LiCd2InSe2S2 in Pmc21, orthorhombic / ML-r2SCAN+rVV10 / Debye temperature of the mean phonon frequency: 338 K
HgSnAl in P3m1, trigonal / ML-r2SCAN+rVV10 / Debye temperature of the mean phonon frequency: 231 K
Ag2CdGeTe4 in P-42m / ML-r2SCAN+rVV10 / Debye temperature of the mean phonon frequency: 204 K
Mo3In8 in C2/m, monoclinic / ML-r²SCAN / Debye temperature of the mean phonon frequency: 255 K